{"compound": "CaAu9In2", "space_group": "R-3m", "system": "neutral Ca vacancy, Ca-rich", "method": "ML-r2SCAN", "energy of formation [eV]": 3.12}